Estimates, from a fitted model

Columns: ML-estimated band gap [eV]; ML-estimated high-frequency dielectric constant
Zn0.03Cd0.97Te, 1.5 7.2
Cs2SCr2O10, 2.2 2.96
AgCl3Na2, 4.6 2.82
Ag1 In5 O6, 1.7 5.8
Sr0.8Ba0.2O, 4.9 3.56
Rb3Bi1.6Sb0.4Br9, 2.4 4.20
Na2 Re2 Se5, 0.9 8.4
MoS1.42Se0.58, 1.8 12.8